These calculated values have been blurred a little, so none is exact.

In the case of a defect pair of a vacant C site and a vacant Si site ($\mathrm{Va_{C}}$–$\mathrm{Va_{Si}}$) in 4H-silicon carbide (remark: v_Si can rearrange into a lower defect), the E$_{bind}$ (energy released on pairing) for $\mathrm{Va_{C}}^{0}$ + $\mathrm{Va_{Si}}^{-1}$ -> ($\mathrm{Va_{C}}$-$\mathrm{Va_{Si}}$)$^{-1}$ from approximate r2SCAN meta-GGA is 3.9 eV.
If approximate HSE06 hybrid DFT is used for a defect pair of a N dopant on an O site and a P dopant on a Si site ($\mathrm{N_{O}}$–$\mathrm{P_{Si}}$) in zircon-type ZrSiO$_{4}$ (remark: the host may rearrange around N_O–P_Si(+3)), the resulting E$_{bind}$ (energy released on pairing) for $\mathrm{N_{O}}^{+2}$ + $\mathrm{P_{Si}}^{+1}$ -> ($\mathrm{N_{O}}$-$\mathrm{P_{Si}}$)$^{+3}$ is -0.59 eV.
In the approximate PBE0 description of a defect pair of a Sc dopant on a Hf site and interstitial H ($\mathrm{Sc_{Hf}}$–$\mathrm{H_{i}}$) in ferroelectric orthorhombic hafnium oxide, the E$_{bind}$ (energy released on pairing) for $\mathrm{Sc_{Hf}}^{-1}$ + $\mathrm{H_{i}}^{-1}$ -> ($\mathrm{Sc_{Hf}}$-$\mathrm{H_{i}}$)$^{-2}$ is about -0.24 eV.
The E$_{bind}$ (energy released on pairing) for $\mathrm{Al_{Ti}}^{0}$ + $\mathrm{Nb_{Ti}}^{+1}$ -> ($\mathrm{Al_{Ti}}$-$\mathrm{Nb_{Ti}}$)$^{+1}$ obtained with approximate r2SCAN meta-GGA for Al on Ti's site next to Nb on Ti's site in anatase TiO2 (I41/amd) is about 0.24 eV.
Property: E$_{bind}$ (energy released on pairing) for $\mathrm{W_{In}}^{+3}$ + $\mathrm{Va_{In}}^{-2}$ -> ($\mathrm{W_{In}}$-$\mathrm{Va_{In}}$)$^{+1}$; system: a defect pair of a W dopant on an In site and a vacant In site ($\mathrm{W_{In}}$–$\mathrm{Va_{In}}$) in IGZO (InGaZnO$_{4}$) (#10, an ordered alloy) (remark: W_In(+3) may not be converged); approximate PBE0 value: about 2.8 eV.
The predicted E$_{bind}$ (energy released on pairing) for $\mathrm{Al_{Si}}^{-1}$ + $\mathrm{Hf_{Si}}^{-2}$ -> ($\mathrm{Al_{Si}}$-$\mathrm{Hf_{Si}}$)$^{-3}$ for a defect pair of an Al dopant on a Si site and a Hf dopant on a Si site ($\mathrm{Al_{Si}}$–$\mathrm{Hf_{Si}}$) in beta-silicon nitride (remark: some electrons of Al_Si–Hf_Si(-3) may be the host's own; some electrons of Hf_Si(-2) may be the host's own), using approximate HSE06 hybrid DFT, is -1.06 eV.
With exchange and correlation described by approximate HSE06 hybrid DFT, the E$_{bind}$ (energy released on pairing) for $\mathrm{C_{N}}^{0}$ + $\mathrm{Hf_{Al}}^{+1}$ -> ($\mathrm{C_{N}}$-$\mathrm{Hf_{Al}}$)$^{+1}$ for a defect pair of a C dopant on a N site and a Hf dopant on an Al site ($\mathrm{C_{N}}$–$\mathrm{Hf_{Al}}$) in wurtzite aluminum nitride is 0.48 eV.
The approximate HSE06 hybrid DFT number for the E$_{bind}$ (energy released on pairing) for E$_{F}$ at the VBM of a defect pair of an As antisite on the Ga site and a Be dopant on a Ga site ($\mathrm{As_{Ga}}$–$\mathrm{Be_{Ga}}$) in zinc blende gallium arsenide is 1.01 eV.
We report the approximate HSE06 hybrid DFT E$_{bind}$ (energy released on pairing) for $\mathrm{N_{O}}^{+5}$ + $\mathrm{Si_{Hf}}^{+1}$ + h⁺ -> ($\mathrm{N_{O}}$-$\mathrm{Si_{Hf}}$)$^{+7}$ for N on O's site next to Si on Hf's site in HfZrO4 (Pc, an ordered alloy) (remark: N_O–Si_Hf(+7) may not be converged; the host may rearrange around N_O(+5); N_O(+5) may not be converged) as about 3.3 eV.
[approximate HSE06 hybrid DFT] The E$_{bind}$ (energy released on pairing) for E$_{F}$ at midgap for a defect pair of an Al dopant on a Ga site and a vacant Zn site ($\mathrm{Al_{Ga}}$–$\mathrm{Va_{Zn}}$) in IGZO (InGaZnO$_{4}$) (#10, an ordered alloy) (remark: Al_Ga–v_Zn can rearrange into a lower defect) is about 0.06 eV.
The approximate r2SCAN meta-GGA data give the E$_{bind}$ (energy released on pairing) for $\mathrm{C_{Si}}^{0}$ + $\mathrm{Va_{Si}}^{-1}$ -> ($\mathrm{C_{Si}}$-$\mathrm{Va_{Si}}$)$^{-1}$ for a defect pair of a C antisite on the Si site and a vacant Si site ($\mathrm{C_{Si}}$–$\mathrm{Va_{Si}}$) in 4H-silicon carbide (remark: C_Si–v_Si can rearrange into a lower defect; v_Si can rearrange into a lower defect) as 0.26 eV.
According to approximate HSE06 hybrid DFT, the E$_{bind}$ (energy released on pairing) for E$_{F}$ at the CBM for a defect pair of a F dopant on an O site and a Mg dopant on an Al site ($\mathrm{F_{O}}$–$\mathrm{Mg_{Al}}$) in rhombohedral lanthanum aluminate equals 0.3 eV.
Going by approximate r2SCAN meta-GGA, the E$_{bind}$ (energy released on pairing) for $\mathrm{Ca_{Al}}^{0}$ + $\mathrm{Li_{Al}}^{0}$ -> ($\mathrm{Ca_{Al}}$-$\mathrm{Li_{Al}}$)$^{0}$ for a defect pair of a Ca dopant on an Al site and a Li dopant on an Al site ($\mathrm{Ca_{Al}}$–$\mathrm{Li_{Al}}$) in wurtzite aluminum nitride should be about 0.37 eV.
For a defect pair of an As dopant on a Si site and interstitial F ($\mathrm{As_{Si}}$–$\mathrm{F_{i}}$) in 4H-silicon carbide, the approximate HSE06 hybrid DFT E$_{bind}$ (energy released on pairing) for $\mathrm{As_{Si}}^{+1}$ + $\mathrm{F_{i}}^{-1}$ -> ($\mathrm{As_{Si}}$-$\mathrm{F_{i}}$)$^{0}$ is about 0.35 eV.
Approximate HSE06 hybrid DFT | a defect pair of a vanadium dopant on a Si site and a vacant C site in 4H-silicon carbide (#186) | E$_{bind}$ (energy released on pairing) for E$_{F}$ at the VBM | -0.3 eV
Question: For a defect pair of a Na dopant on a Zn site and a native Zn interstitial ($\mathrm{Na_{Zn}}$–$\mathrm{Zn_{i}}$) in zincite (zinc oxide) (remark: Na_Zn–Zn_i(+1) has rearranged away from the named sites; a level of Na_Zn may be missing), what is the E$_{bind}$ (energy released on pairing) for $\mathrm{Na_{Zn}}^{-1}$ + $\mathrm{Zn_{i}}^{+2}$ -> ($\mathrm{Na_{Zn}}$-$\mathrm{Zn_{i}}$)$^{+1}$ in approximate HSE06 hybrid DFT? Answer: 2.3 eV.
The predicted E$_{bind}$ (energy released on pairing) for $\mathrm{O_{F}}^{-1}$ + $\mathrm{O_{F}}^{-1}$ -> ($\mathrm{O_{F}}$-$\mathrm{O_{F}}$)$^{-2}$ for a defect pair of an O dopant on a F site and an O dopant on a F site ($\mathrm{O_{F}}$–$\mathrm{O_{F}}$) in calcium fluoride (CaF$_{2}$) (#225), using approximate r2SCAN meta-GGA, is about -0.5 eV.
